Properties predicted by machine learning for possibly hypothetical materials (not first-principles results):

With ML-r2SCAN, we obtain for Pd₆Sn₅Si₂ [P6̄2m] a resistivity ρ at 300 K of 17.4 μΩ cm.
With an ML model of the study of adsorption in HSE06+D4 (starting from r²SCAN's structures), we obtain for Ti₃Mg₂Cu(001) [P4/mmm] a Cl adsorption energy (HSE06+D4) of -2.42 eV.
With ML-r2SCAN, we obtain for the (001) surface of CsBiS2 [Pnma] an ionization energy of 4.99 eV.
With ML-r²SCAN+U, we obtain for Ca₂CoTiO₆ [P2₁/c] (remark: without LO-TO splitting) a highest-frequency Γ mode without LO–TO splitting of 771 1/cm.
With ML-HSE06 with spin–orbit coupling, we obtain for In0.5Al0.5As0.375P0.625/GaAs0.5P0.5 on In0.9375Ga0.0625P(001) (remark: this method failed a lab check) a valence band step from the second layer to the first layer of -0.50 eV.
With ML-r²SCAN+rVV10, we obtain for In₂₂H₃₀N₄O₆ [P1̄] an electron effective mass of 0.53 m_e.
Calculations on CaTi₀.₇₅Hf₀.₂₅O₃/SrTiO₃, (001) orientation, at the in-plane lattice constant of LaInO₃ with an ML model of a dielectric-dependent hybrid with spin–orbit coupling (remark: this method failed a lab check) yield a valence band step from the second layer to the first layer of -0.32 eV.
With ML-r²SCAN+U, we obtain for Na₈GaFe₃O₈ [Immm] a shear modulus μ of 35.5 GPa.
With an ML model of a dielectric-dependent hybrid with spin–orbit coupling, we obtain for PbTiO₃/BaTiO₃, (001) orientation, at the in-plane lattice constant of AgNbO₃ (remark: this method failed a lab check) a conduction band step from the first layer to the second layer of -0.06 eV.
With ML-r²SCAN+U, we obtain for CaGaNbO₅(110) [C2/c] an ionization energy of 6.76 eV.
Calculations on CaMg2Co4 [I4/mmm] with ML-r2SCAN yield a Drude plasma frequency of 3.73 eV.
With ML-r2SCAN, we obtain for 6H-SiC (0001) contacted by PdSb an areal energy density of the interface of 1.41 J m-2.
With ML-r2SCAN, we obtain for AlGaAs₂ (110) contacted by Yb an areal energy density of the interface of -2.21 J m-2.
With ML-r²SCAN with HSE06 band edges, we obtain for ZnO (0001̄) contacted by NbPt₂ (remark: this method failed a lab check) an electron injection barrier of 0.41 eV.
Calculations on a PbTa/amorphous ZrO₂ gate stack, with 7 interfacial O atoms per nm² with ML-r2SCAN (remark: a learned potential made the glass) yield an unrelaxed work of separation of 2.37 J m-2.
With ML-HSE06+D3, we obtain for UAsTe3 [P21/m] a ΔEf of -0.59 eV/atom.